Calculated results with some random noise added

formula; space group; case; functional; remark; result
α-quartz SiO2; P3221; substitutional S on the O site in the first coordination shell of the F interstitial; approximate HSE06; F_i can rearrange into a lower defect; binding energy, neutral complex from neutral partners 2.29 eV
HfZrO4; Pc; complex of C on the O site and Ga on the Hf site, an ordered alloy; approximate HSE06; "some electrons of Ga_Hf(-3) may be the host's own; the host may rearrange around Ga_Hf(-3)"; equilibrium binding energy at the conduction band's bottom 0.01 eV
diamond; -; Al occupying one C site paired with N at a site normally held by C at nearest-neighbour distance; approximate HSE06; -; binding energy of the complex formed via Al_C(-1) + N_C(-1) → Al_C–N_C(-2) 1.21 eV
4H-SiC; -; substitutional P on the Si site and the Be-on-Si substitution side by side; approximate HSE06; -; binding energy for all-neutral constituents 3.31 eV